Rough figures, taken from calculations and perturbed at random

cubic BN (F-43m, No. 216), K(i) diffusion, zinc-blende, 1+ charge state / approximate HSE06 / migration barrier (in all three dimensions): 1.23 eV
tetragonal TiO2 (I41/amd, No. 141), N(i) diffusion, anatase, 1- charge state / approximate r2SCAN / migration barrier (within the (0 0 1) plane): 2.07 eV